Machine-learning estimates, not calculations

Pt migration by the interstitial mechanism in GeO2 (P42/mnm) (rutile, charge +2) was studied in surrogate HSE06, where its migration barrier equals 1.18 eV.

Interstitially diffusing Al in charge state +3 in SrTiO3 (I4/mcm) (tetragonal) was studied in ML-r2SCAN, where its rate-limiting migration barrier equals 0.8 eV.

Ga on interstitial sites in the +1 charge state in In2O3 (Ia-3) (bixbyite) was studied in ML-r2SCAN, where its migration barrier equals 0.97 eV.

The +3 state of the interstitial La atom in ZrO2 (P42/nmc) (tetragonal) was studied in estimated r2SCAN, where its activation energy for migration equals 2.4 eV.

Interstitially diffusing P, q = +1 in Ge (Fd-3m) (diamond-cubic) was studied in surrogate r2SCAN, where its energy barrier for diffusion (excluding formation) equals 0.51 eV.

Within ML-predicted DFT (r2SCAN), vanadium interstitial migration in fluorite-type CaF₂ (singly positive) is found to have a migration barrier of 1.72 eV.

Interstitial P, q = +3 in anatase TiO2 was studied in ML-predicted HSE06, where its migration barrier equals 1.71 eV.

Co on interstitial sites [+1] in LiTaO3 (rhombohedral) was studied in ML-r2SCAN, where its long-range migration barrier equals 1.18 eV.

W interstitial with charge 0 in zinc-blende GaAs was studied in ML-r2SCAN, where its migration barrier equals 1.2 eV.

Within ML-estimated r2SCAN, Pt(i) carrying total charge +1 in zinc-blende ZnTe is found to have an energy barrier for diffusion (excluding formation) of 0.42 eV.

Within estimated HSE06, migration of interstitial Ge in WSe2 (P63/mmc) (bulk 2H, charge +2) is found to have an energy barrier for diffusion (excluding formation) of 1.23 eV.

B(i) carrying total charge +1 in SiO2 (α-quartz) was studied in surrogate r2SCAN, where its migration barrier equals 1.58 eV.

Within ML-HSE06, interstitial B atoms in the +1 charge state in InGaZnO4 (ordered crystalline) is found to have an activation energy for migration of 1.31 eV.

Within ML-predicted HSE06, the Bi_C–V_C complex in charge state -1 in SiC (4H) is found to have a diffusion barrier of 4.82 eV.

Within ML-predicted HSE06, diffusing Ta interstitials in charge state +2 in MoS2 (bulk 2H) is found to have a long-range migration barrier of 1.53 eV.

Ga on the C site paired with a C vacancy in the 0 charge state in C (Fd-3m) (diamond-cubic) was studied in ML-r2SCAN, where its kinetic barrier to long-range diffusion equals 9.09 eV.

Within surrogate HSE06, Br migration by the interstitial mechanism in ZrSiO4 (I41/amd) (zircon-type, charge -1) is found to have a long-range migration barrier of 0.13 eV.

Migration of interstitial W in ZnSe (F-43m) (zinc-blende, charge 0) was studied in ML-estimated HSE06, where its kinetic barrier to long-range diffusion equals 1.19 eV.

Within ML-estimated r2SCAN, Ru(i)(+4) in Al2O3 (θ-phase) is found to have an energy barrier for diffusion (excluding formation) of 1.99 eV.

Tantalum migration by the vacancy mechanism in BeO (P63mc) (wurtzite, on Be's site, paired with a vacancy of Be, charge 0) was studied in ML-HSE06, where its activation energy for migration equals 2.48 eV.

Within ML-r2SCAN, Nb substituting Y and migrating via a Y vacancy in charge state -1 in YOF (R-3m) (rhombohedral) is found to have a migration barrier of 3.43 eV.

Within ML-predicted r2SCAN, the interstitial Co atom in charge state +2 in hafnon, HfSiO4 is found to have a diffusion barrier of 0.6 eV.

Sn_i carrying total charge +4 in Sc2O3 (bixbyite) was studied in estimated r2SCAN, where its migration enthalpy equals 2.21 eV.

Within ML-estimated r2SCAN, the 0 state of Ru on interstitial sites in HfO2 (Pca21) (polar orthorhombic) is found to have a kinetic barrier to long-range diffusion of 1.85 eV.